Estimates, from a fitted model

For each compound: ML-estimated heat conductivity [W m⁻¹ K⁻¹]; ML-estimated indentation hardness [GPa]; ML-estimated Debye temperature θ_D [kelvin]
Tm3Al5O12: 8.9 14.4 636
CdGe0.3Sn0.7P2: 5.2 5.4 298
Nb2PdS6: 13.0 2.94 269
Na4MgW3O12: 1.84 4.82 360
NaCu5S6: 6.7 1.61 285
K3VSe4: 0.87 0.94 159
Ba3BeF11Rb3: 1.05 1.40 254
KFeSb: 4.02 2.13 207
Mg0.0111Zn0.9889O: 28.8 4.52 425
R-3c LaAlSe3: 1.13 2.70 251
Ag2SeO2: 0.86 1.56 178
KNaTiO3: 2.19 3.89 430
Ca6LaIn13S27: 1.29 2.44 281
Eu2Pd6Se11: 1.64 2.63 198
KZnBi: 2.11 1.16 171
P63mc Zn0.31Mg0.69S: 5.5 1.99 355